Estimates for ideal, clean interfaces

At the estimated r2SCAN+rVV10 level, hexagonal MoS2 (0001) with a tetragonal TiAl (001) overlayer (remark: this method failed a lab check: work of separation) shows an interface separation energy of 2.56 J/m². According to estimated r2SCAN+rVV10, Pm-3m MgPd(100) on P63/mmc Sr(0001) has an interface separation energy of 2.35 J/m². According to estimated r2SCAN+rVV10, Pnma FeB(110) on Pm-3m ThRh3(100) has an interface separation energy of 4.72 J/m². At the estimated r2SCAN+rVV10 level, Cmcm BaPd(010) on Immm K2PtS2(001) (remark: this method failed a lab check: work of separation) shows an interface separation energy of 0.4 J/m². At the estimated r2SCAN+rVV10 level, Pnma Fe3C(010) on P-3m1 TiTe2(0001) shows an interface separation energy of 1.59 J/m². According to estimated r2SCAN+rVV10, monoclinic Ca3WO6 (001) with an orthorhombic SrZrO3 (101) overlayer has an interface separation energy of 2.79 J/m². According to estimated r2SCAN+rVV10, cubic Co (100) with a hexagonal V2GaC (0001) overlayer has an interface separation energy of 5.64 J/m². According to estimated r2SCAN+rVV10, tetragonal CuAlTe2 (110) with a cubic Al (111) overlayer (remark: this method failed a lab check: work of separation) has an interface separation energy of 0.74 J/m². At the estimated r2SCAN+rVV10 level, orthorhombic Ru2Si (001) with a cubic TaIr3 (110) overlayer shows an interface separation energy of 6.14 J/m². According to estimated r2SCAN+rVV10, cubic Al (100) with a hexagonal NbAu2 (11-20) overlayer has an interface separation energy of 3.14 J/m². At the estimated r2SCAN+rVV10 level, Fm-3m Th(111) on P63/mmc Cd(0001) shows an interface separation energy of 1.81 J/m². According to estimated r2SCAN+rVV10, hexagonal LiNbO2 (0001) with an orthorhombic ScGe (001) overlayer (remark: this method failed a lab check: work of separation) has an interface separation energy of 0.93 J/m². At the estimated r2SCAN+rVV10 level, Mo5Si3 (101) covered by Cd (0001) (remark: this method has passed no lab check, and failed one on pairs that react) shows a work of interfacial separation per unit area of 2.17 J/m². At the estimated r2SCAN+rVV10 level, orthorhombic YGe3 (001) with a hexagonal Co (0001) overlayer shows an interface separation energy of 2.91 J/m². At the estimated r2SCAN+rVV10 level, I4/mcm W5Si3(101) on Pm-3m NdCd(111) shows an interface separation energy of 3.19 J/m². According to estimated r2SCAN+rVV10, tetragonal TiAl3 (112) with a hexagonal YCu5 (10-10) overlayer has an interface separation energy of 2.74 J/m². At the estimated r2SCAN+rVV10 level, rhombohedral KLaS2 (10-11) with an orthorhombic Ru5Si3 (010) overlayer (remark: this method failed a lab check: work of separation) shows an interface separation energy of 1.18 J/m². At the estimated r2SCAN+rVV10 level, P63/mmc AlTi4N3(0001) on R-3 SbI3(0001) (remark: this method failed a lab check: work of separation) shows an interface separation energy of 1.81 J/m². At the estimated r2SCAN+rVV10 level, monoclinic NbAs2 (001) with a TiSi2 (021) (Cmcm) overlayer shows an interface separation energy of 2.61 J/m². According to estimated r2SCAN+rVV10, hexagonal La (0001) with a cubic VIr3 (110) overlayer has an interface separation energy of 4.44 J/m². At the estimated r2SCAN+rVV10 level, Pm-3m TmAu(100) on Pnnm CrB4(101) shows an interface separation energy of 3.43 J/m². According to estimated r2SCAN+rVV10, monoclinic ScAl3N4 (010) [wurtzite (11-20)] with an orthorhombic InPO4 (011) overlayer has an interface separation energy of 1.69 J/m². According to estimated r2SCAN+rVV10, cubic LaS (100) with a cubic ScPd3 (110) overlayer has an interface separation energy of 2.33 J/m². At the estimated r2SCAN+rVV10 level, tetragonal RuIn3 (101) with a hexagonal MnBi (10-10) overlayer (remark: this method failed a lab check: work of separation) shows an interface separation energy of 1.56 J/m².